Estimates, from a fitted model

Columns: ML-estimated Debye temperature [K]; ML-estimated Knoop hardness [GPa]
Er₃.₆₈CoMg₁.₃₂ 210 2.74
Fe₀.₇₃Co₀.₂₇Sb₂S₄ 243 1.55
MgSi₃ 509 5.4
Sb2Te2.55O0.45 169 0.77
ErGePd 275 4.99
TmGaPt 220 5.1
GeNaPt₂ 209 3.88
Ni₄P₄Ti₃ 531 8.7